All results below come from a machine-learned surrogate that estimates what the named method would give; none is a calculation or measurement. Some random noise has been added.

We report the ML-predicted HSE06 cluster binding energy (isolated neutral vacancy and dopants minus the neutral cluster) for the NBeV complex in diamond-cubic Ge (Fd-3m) as 2.2 eV.
Here the attachment energy (one extra neutral interstitial joining a neutral cluster, positive if bound) for the defect in germanium made by adding the Ni_i defect to a single Al4V defect is given by ML-predicted HSE06 as 2.0 eV.
Note on a vacancy decorated with two Si and one In on adjacent substitutional sites in diamond-cubic germanium: total binding energy (energy released on assembling the neutral cluster from isolated neutral defects) with ML-predicted HSE06 is 1.4 eV.
Using ML-predicted HSE06, we find that the pairing energy for neutral defects (energy cost of separating the pair) for Co on Si's site next to interstitial Cr in zinc-blende SiGe (F-43m, an ordered alloy) is about 2.0 eV.
